## NaTa₀.₅Sb₀.₅O₃–AgSbO₃ heterointerface, (001) orientation, at the in-plane lattice constant of BaSnO₃
an ML model of a dielectric-dependent hybrid with spin–orbit coupling results
remark: this method failed a lab check
valence band step from AgSbO₃ to NaTa₀.₅Sb₀.₅O₃: -0.88 eV

## β-Al1.5In0.25Ga0.25O3/β-AlIn0.5Ga0.5O3 on β-AlGaO3(010)
an ML model of a dielectric-dependent hybrid with spin–orbit coupling results
remark: this method failed a lab check
valence band step from β-AlIn₀.₅Ga₀.₅O₃ to β-Al₁.₅In₀.₂₅Ga₀.₂₅O₃: -0.20 eV

## SrZr₀.₂₅Sn₀.₇₅O₃–Ca₀.₅Pb₀.₅SnO₃ heterointerface, (001) orientation, at the in-plane lattice constant of Ba₀.₅Pb₀.₅TiO₃
an ML model of a dielectric-dependent hybrid with spin–orbit coupling results
remark: this method failed a lab check
valence band step from Ca₀.₅Pb₀.₅SnO₃ to SrZr₀.₂₅Sn₀.₇₅O₃: -1.39 eV

## La₀.₅Y₀.₅AlO₃–K₀.₅Ag₀.₅NbO₃ heterointerface, (001) orientation, at the in-plane lattice constant of KTa₀.₇₅Nb₀.₂₅O₃
an ML model of a dielectric-dependent hybrid with spin–orbit coupling results
remark: this method failed a lab check
valence band step from K₀.₅Ag₀.₅NbO₃ to La₀.₅Y₀.₅AlO₃: -0.49 eV

## β-In0.25Ga1.75O3/β-Al1.25In0.25Ga0.5O3 on β-Ga2O3(010)
an ML model of a dielectric-dependent hybrid with spin–orbit coupling results
remark: this method failed a lab check
valence band step from β-Al₁.₂₅In₀.₂₅Ga₀.₅O₃ to β-In₀.₂₅Ga₁.₇₅O₃: 0.10 eV

## β-Ga2O3/β-Al0.25In0.5Ga1.25O3 on β-Al0.5In0.25Ga1.25O3(010)
an ML model of a dielectric-dependent hybrid with spin–orbit coupling results
remark: this method failed a lab check
valence band step from β-Al₀.₂₅In₀.₅Ga₁.₂₅O₃ to β-Ga₂O₃: -0.14 eV

## AgNbO₃–SrHfO₃ heterointerface, (001) orientation, at the in-plane lattice constant of Ca₀.₅Pb₀.₅Zr₀.₅Hf₀.₅O₃
an ML model of a dielectric-dependent hybrid with spin–orbit coupling results
remark: this method failed a lab check
valence band step from SrHfO₃ to AgNbO₃: 1.24 eV

## β-Al₁.₅Ga₀.₅O₃–β-Al₀.₅In₀.₅GaO₃ heterointerface, (010) orientation, at the in-plane lattice constant of β-Al₀.₇₅Ga₁.₂₅O₃
an ML model of a dielectric-dependent hybrid with spin–orbit coupling results
remark: this method failed a lab check
valence band step from β-Al₀.₅In₀.₅GaO₃ to β-Al₁.₅Ga₀.₅O₃: -0.42 eV

## CaHfO₃–Sr₀.₅Ca₀.₅HfO₃ heterointerface, (001) orientation, at the in-plane lattice constant of AgTa₀.₇₅Nb₀.₂₅O₃
an ML model of a dielectric-dependent hybrid with spin–orbit coupling results
remark: this method failed a lab check
valence band step from Sr₀.₅Ca₀.₅HfO₃ to CaHfO₃: 0.07 eV

## LaAlO₃–LaGaO₃ heterointerface, (001) orientation, at the in-plane lattice constant of NdGaO₃
an ML model of a dielectric-dependent hybrid with spin–orbit coupling results
remark: this method failed a lab check
valence band step from LaGaO₃ to LaAlO₃: 0.12 eV

## Ba₀.₅Sr₀.₅HfO₃–Sr₀.₅Pb₀.₅HfO₃ heterointerface, (001) orientation, at the in-plane lattice constant of LaInO₃
an ML model of a dielectric-dependent hybrid with spin–orbit coupling results
remark: this method failed a lab check
valence band step from Sr₀.₅Pb₀.₅HfO₃ to Ba₀.₅Sr₀.₅HfO₃: -1.16 eV

## β-In0.5Ga1.5O3/β-Al0.25In0.5Ga1.25O3 on β-AlGaO3(001)
an ML model of a dielectric-dependent hybrid with spin–orbit coupling results
remark: this method failed a lab check
valence band step from β-Al₀.₂₅In₀.₅Ga₁.₂₅O₃ to β-In₀.₅Ga₁.₅O₃: -0.06 eV

## β-AlIn₀.₂₅Ga₀.₇₅O₃–β-In₀.₂₅Ga₁.₇₅O₃ heterointerface, (001) orientation, at the in-plane lattice constant of β-AlGaO₃
an ML model of a dielectric-dependent hybrid with spin–orbit coupling results
remark: this method failed a lab check
valence band step from β-In₀.₂₅Ga₁.₇₅O₃ to β-AlIn₀.₂₅Ga₀.₇₅O₃: -0.16 eV

## β-Al₁.₂₅Ga₀.₇₅O₃–β-Al₀.₇₅In₀.₅Ga₀.₇₅O₃ heterointerface, (010) orientation, at the in-plane lattice constant of β-Al₁.₅Ga₀.₅O₃
an ML model of a dielectric-dependent hybrid with spin–orbit coupling results
remark: this method failed a lab check
valence band step from β-Al₀.₇₅In₀.₅Ga₀.₇₅O₃ to β-Al₁.₂₅Ga₀.₇₅O₃: -0.22 eV

## β-AlIn₀.₅Ga₀.₅O₃–β-Al₁.₂₅In₀.₂₅Ga₀.₅O₃ heterointerface, (010) orientation, at the in-plane lattice constant of β-Ga₂O₃
an ML model of a dielectric-dependent hybrid with spin–orbit coupling results
remark: this method failed a lab check
valence band step from β-Al₁.₂₅In₀.₂₅Ga₀.₅O₃ to β-AlIn₀.₅Ga₀.₅O₃: 0.08 eV

## BiAlO3/K0.5Ag0.5NbO3 on NdGaO3(001)
an ML model of a dielectric-dependent hybrid with spin–orbit coupling results
remark: this method failed a lab check
valence band step from K₀.₅Ag₀.₅NbO₃ to BiAlO₃: 0.01 eV

## SrZrO3/NaNbO3 on SrZrO3(001)
an ML model of a dielectric-dependent hybrid with spin–orbit coupling results
remark: this method failed a lab check
valence band step from NaNbO₃ to SrZrO₃: -0.79 eV

## K₀.₅Ag₀.₅NbO₃–KTa₀.₅Nb₀.₅O₃ heterointerface, (001) orientation, at the in-plane lattice constant of LaAl₀.₇₅In₀.₂₅O₃
an ML model of a dielectric-dependent hybrid with spin–orbit coupling results
remark: this method failed a lab check
valence band step from KTa₀.₅Nb₀.₅O₃ to K₀.₅Ag₀.₅NbO₃: 0.70 eV

## β-AlGaO₃–β-Al₁.₅In₀.₅O₃ heterointerface, (010) orientation, at the in-plane lattice constant of β-Al₀.₅In₀.₂₅Ga₁.₂₅O₃
an ML model of a dielectric-dependent hybrid with spin–orbit coupling results
remark: this method failed a lab check
valence band step from β-Al₁.₅In₀.₅O₃ to β-AlGaO₃: 0.25 eV

## NaTaO₃–KTa₀.₅Nb₀.₅O₃ heterointerface, (001) orientation, at the in-plane lattice constant of SrTiO₃
an ML model of a dielectric-dependent hybrid with spin–orbit coupling results
remark: this method failed a lab check
valence band step from KTa₀.₅Nb₀.₅O₃ to NaTaO₃: -0.21 eV

## BiScO₃–SrZr₀.₇₅Hf₀.₂₅O₃ heterointerface, (001) orientation, at the in-plane lattice constant of SrHfO₃
an ML model of a dielectric-dependent hybrid with spin–orbit coupling results
remark: this method failed a lab check
valence band step from SrZr₀.₇₅Hf₀.₂₅O₃ to BiScO₃: 1.17 eV

## KTaO₃–BaSn₀.₅Ti₀.₅O₃ heterointerface, (001) orientation, at the in-plane lattice constant of KNbO₃
an ML model of a dielectric-dependent hybrid with spin–orbit coupling results
remark: this method failed a lab check
valence band step from BaSn₀.₅Ti₀.₅O₃ to KTaO₃: 0.02 eV

## Sr0.5Pb0.5Zr0.75Ti0.25O3/LaLuO3 on KTaO3(001)
an ML model of a dielectric-dependent hybrid with spin–orbit coupling results
remark: this method failed a lab check
valence band step from LaLuO₃ to Sr₀.₅Pb₀.₅Zr₀.₇₅Ti₀.₂₅O₃: 0.40 eV

## CaZr₀.₂₅Hf₀.₇₅O₃–K₀.₅Na₀.₅TaO₃ heterointerface, (001) orientation, at the in-plane lattice constant of LaGaO₃
an ML model of a dielectric-dependent hybrid with spin–orbit coupling results
remark: this method failed a lab check
valence band step from K₀.₅Na₀.₅TaO₃ to CaZr₀.₂₅Hf₀.₇₅O₃: -0.06 eV

## Ba₀.₅Pb₀.₅TiO₃–SrTiO₃ heterointerface, (001) orientation, at the in-plane lattice constant of YInO₃
an ML model of a dielectric-dependent hybrid with spin–orbit coupling results
remark: this method failed a lab check
valence band step from SrTiO₃ to Ba₀.₅Pb₀.₅TiO₃: 0.52 eV

## β-Al1.25In0.5Ga0.25O3/β-Al0.5Ga1.5O3 on β-Al1.5In0.5O3(001)
an ML model of a dielectric-dependent hybrid with spin–orbit coupling results
remark: this method failed a lab check
valence band step from β-Al₀.₅Ga₁.₅O₃ to β-Al₁.₂₅In₀.₅Ga₀.₂₅O₃: -0.15 eV

## β-Al1.25In0.25Ga0.5O3/β-Al0.5In0.25Ga1.25O3 on β-Al0.75In0.5Ga0.75O3(−201)
an ML model of a dielectric-dependent hybrid with spin–orbit coupling results
remark: this method failed a lab check
valence band step from β-Al₀.₅In₀.₂₅Ga₁.₂₅O₃ to β-Al₁.₂₅In₀.₂₅Ga₀.₅O₃: -0.27 eV

## Ca₀.₅Pb₀.₅Zr₀.₂₅Hf₀.₇₅O₃–SrZrO₃ heterointerface, (001) orientation, at the in-plane lattice constant of BiScO₃
an ML model of a dielectric-dependent hybrid with spin–orbit coupling results
remark: this method failed a lab check
valence band step from SrZrO₃ to Ca₀.₅Pb₀.₅Zr₀.₂₅Hf₀.₇₅O₃: 1.54 eV

## β-Al0.75In0.5Ga0.75O3/β-Ga2O3 on β-Al0.75In0.5Ga0.75O3(001)
an ML model of a dielectric-dependent hybrid with spin–orbit coupling results
remark: this method failed a lab check
valence band step from β-Ga₂O₃ to β-Al₀.₇₅In₀.₅Ga₀.₇₅O₃: 0.01 eV

## Ca₀.₅Pb₀.₅HfO₃–KNb₀.₂₅Sb₀.₇₅O₃ heterointerface, (001) orientation, at the in-plane lattice constant of SrZr₀.₇₅Hf₀.₂₅O₃
an ML model of a dielectric-dependent hybrid with spin–orbit coupling results
remark: this method failed a lab check
valence band step from KNb₀.₂₅Sb₀.₇₅O₃ to Ca₀.₅Pb₀.₅HfO₃: 1.09 eV

## Ba0.5Ca0.5HfO3/Sr0.5Pb0.5HfO3 on SrTiO3(001)
an ML model of a dielectric-dependent hybrid with spin–orbit coupling results
remark: this method failed a lab check
valence band step from Sr₀.₅Pb₀.₅HfO₃ to Ba₀.₅Ca₀.₅HfO₃: -1.23 eV

## PbSnO₃–La₀.₅Y₀.₅Sc₀.₅In₀.₅O₃ heterointerface, (001) orientation, at the in-plane lattice constant of NaTaO₃
an ML model of a dielectric-dependent hybrid with spin–orbit coupling results
remark: this method failed a lab check
valence band step from La₀.₅Y₀.₅Sc₀.₅In₀.₅O₃ to PbSnO₃: 0.57 eV